Estimates, from a fitted model

Each compound, then its ML-estimated band gap [electron volts]
CN$_{3}$P, 4.94
Sr$_{2}$Ni$_{0.1}$Mn$_{0.9}$Si$_{2}$O$_{7}$, 4.60
KYCdSe₃, 2.55
C$_{2}$S$_{4}$Zn (Fd$\bar{3}$m), 2.85
Mg$_{2}$Se$_{4}$Sn, 1.77
HgHf(PSe4)2, 1.59
Mg0.8Zn0.2S (F-43m), 4.54
SnS$_{1.9}$Se$_{0.1}$, 2.06